A machine-learned model estimated all of the following values to approximate the stated functional; they are not calculations or measurements. Some random noise has been added.

Next is Ir(001) on rutile-type IrO2(101) with O at an areal density of 7.5 nm^-2 where the two meet (remark: this method has passed no lab check, and failed one on pairs that react), where ML-r2SCAN+rVV10 puts the impurity-modified work of separation at 1.9 J/m2.
Turning to the TiN(001)/FeSi-type CoSi(110) stack with H at an areal density of 11.1 nm^-2 between the layers (remark: not checked against measurements), the ML-r2SCAN interfacial work of separation amounts to 0.2 J/m².
For Pt(001) on Si2N2O(110) (sinoite structure) with 6.9e14 atoms/cm² of H where the two meet (remark: this method failed its lab check), the relaxed work of separation expected from ML-r2SCAN+rVV10 is about 1.68 J/m2.
ML-r2SCAN+rVV10 puts the relaxed separation energy per unit area for the TiN(001)/ε-TaN-type TaN(11-20) interface after the addition of N at 10.2 atoms per nm² (remark: this method has passed no lab check, and failed one on pairs that react) at about 0.3 J/m2.
For the relaxed separation energy per unit area for the W(110)/Si-ended CoSi(111) (FeSi structure) interface with B at an areal density of 10.1 nm^-2 (remark: this method has passed no lab check, and failed one on pairs that react), the ML-r2SCAN+rVV10 value is 4.59 J/m2.
ML-r2SCAN relaxed adhesion energy (work per area to split the interface, minimized over which surface keeps the impurity) for a film of Ta(110) on rock salt-type TiN(001) with 1.1e15 F atoms per square centimetre at the interface (remark: not checked against measurements): 0.70 J/m2.
For an interface holding B at a coverage of 0.55 ML between TiN(001) and B-type pentoxide-type Nb2O5(111) (remark: this method failed a lab check: a work of adhesion's change between two substrates), the relaxed interfacial work of separation at the ML-r2SCAN+rVV10 level of theory is 1.4 J/m².
ML-r2SCAN+rVV10 predicts the impurity-modified work of separation for an interface holding Ti at 4.2 atoms per nm² between RuAl(110) and B-ended aluminium diboride-type ZrB2(0001) (remark: this method has passed no lab check, and failed one on pairs that react) to be about 3.3 J/m2.
For reference, the ML-r2SCAN+rVV10 relaxed adhesion energy (work per area to split the interface, minimized over which surface keeps the impurity) for B-ended CuAl2-type Ta2B(001) covered first with Ti at a dose of 1.0e15 cm^-2 and then with K(110) (remark: this method has passed no lab check, and failed one on pairs that react) is 0.93 J/m².
